Surrogate-model predictions

Calculations on a single Ti atom replacing Si and substitutional Zn on the Hf site on neighbouring sites in hafnon, HfSiO4 with ML-predicted HSE06 (remark: shallow levels aren't counted) yield a thermodynamic charge transition level (0/-1) from the valence band of 1.06 eV. Calculations on Mo at a Zr site beside F substituting for O in monoclinic ZrO2 (P21/c) with ML-predicted HSE06 yield a binding energy (positive if they attract) (between neutral defects) of 0.88 eV. Calculations on the Sn_Si substitutional defect immediately neighbouring Cl substituting for Si in 4H-SiC (P63mc) with ML-predicted HSE06 yield a binding energy (attraction positive) for Cl_Si(-2) + Sn_Si(0) → Cl_Si–Sn_Si(-2) of 0.19 eV. With estimated HSE06, we obtain for Zr on the W sublattice in the first coordination shell of the Nb_W substitutional defect in bulk 2H-WSe2 (remark: shallow levels aren't counted) a ε(-2/-3) − E_V of 1.02 eV. With ML-predicted HSE06, we obtain for F on S's site next to Na on W's site in bulk 2H-WS2 a pair binding energy for a Fermi level at the conduction band's bottom of 1.82 eV. With ML-estimated HSE06, we obtain for a nearest-neighbor pair of substitutional yttrium on the lanthanum sublattice and calcium replacing a lanthanum atom in hexagonal La2O3 (remark: shallow levels aren't counted) a 0/-1 charge-state transition energy above the VBM of 0.72 eV. With estimated HSE06, we obtain for the V_Mo defect adjacent to As occupying one S site in 2H-MoS2 (P63/mmc) (remark: shallow levels aren't counted) a ε(-2/-3) − E_V of 1.42 eV. With ML-predicted HSE06, we obtain for a nearest-neighbor pair of a nickel atom occupying a gallium site and arsenic in place of one nitrogen atom in wurtzite GaN (P63mc) a complex binding energy, As_N(+1) + Ni_Ga(0) → As_N–Ni_Ga(+1) of 1.51 eV.